Estimated by a model fitted to DFT

When C on the O sublattice paired with Be substituting for Hf at nearest-neighbour distance in HfO2 in Pca21 is calculated with ML-predicted HSE06 (remark: shallow levels aren't counted), the ε(0/-4) above the valence band maximum is 3.9 eV.